Machine-learning estimates for real and hypothetical materials

1. Rh3VAl8Ti3Mg9 (#160): ML-r2SCAN plasma frequency 1.9 eV
2. Ni6In5Yb8Ge5 (#82): ML-r2SCAN plasma frequency 1.7 eV
3. Ru2Ir3Ni6Ga8Y3 (#6): ML-r2SCAN plasma frequency 2.9 eV
4. Sn4ThBa (#216): ML-r2SCAN plasma frequency 3.3 eV
5. Rh2Sn2In4Y (#146): ML-r2SCAN plasma frequency 3.2 eV
6. Cu2ZrSc3 (#123): ML-r2SCAN plasma frequency 3.7 eV
7. AlZn5V4 (#123): ML-r2SCAN plasma frequency 3.2 eV
8. PtBeZr2 (#123): ML-r2SCAN plasma frequency 4.6 eV
9. Ta3Ge2Zn3 (#71): ML-r2SCAN plasma frequency 3.8 eV
10. Mo2Ca2C3 (#12): ML-r2SCAN plasma frequency 2.7 eV
11. CaPdSi (Imm2): ML-r2SCAN plasma frequency 3.8 eV
12. PtAu3B (#74): ML-r2SCAN plasma frequency 5.2 eV
13. Ra4InSi (Cmcm): ML-r2SCAN+rVV10 plasma frequency 1.6 eV
14. SnInRu2 (#59): ML-r2SCAN plasma frequency 4.3 eV
15. Au2Co3Ga4Zn3Sr3 (#123): ML-r2SCAN plasma frequency 2.7 eV
16. Rh9Cu3Sc3Hf6Sr5 (#35): ML-r2SCAN plasma frequency 2.5 eV
17. Sr2As3 (#52): ML-r2SCAN+rVV10 plasma frequency 2.4 eV
18. Co3Mn2Dy (#191): ML-r2SCAN plasma frequency 4.0 eV
19. Ba2La12Ga6Sb3Pt4Au (#10): ML-r2SCAN plasma frequency 1.8 eV
20. Cu2BeGeSe4 (I-42m): ML-r2SCAN+rVV10 plasma frequency 0.7 eV
21. ordered In0.5Ga0.5Bi2 (#140): ML-r2SCAN plasma frequency 4.7 eV
22. Ag14Zn8Al2Nb (#12): ML-r2SCAN plasma frequency 4.5 eV
23. Pt3Pd4Bi10Tl6 (#140): ML-r2SCAN plasma energy in r2SCAN 3.0 eV
24. In5Ni12Te3Pt18S2 (#6): ML-r2SCAN plasma frequency 2.4 eV
25. Rh15Pd4ZnMg8Li2 (#6): ML-r2SCAN plasma frequency 4.7 eV
26. Zn6Zr (#225): ML-r2SCAN plasma frequency 4.2 eV
27. Al3La2Si (#191): ML-r2SCAN plasma frequency 3.5 eV
28. Pd3Cu2Au3 (Immm): ML-r2SCAN plasma frequency 5.8 eV
29. Sn2Pd8B (#71): ML-r2SCAN plasma frequency 4.7 eV
30. SnAg2Mg2 (#127): ML-r2SCAN plasma frequency 6.6 eV
31. Au2NaSe4 (#164): ML-r2SCAN+rVV10, from the Fermi surface mean plasma frequency 3.0 eV
32. AgGdLa5Ge4 (#140): ML-r2SCAN plasma frequency 1.6 eV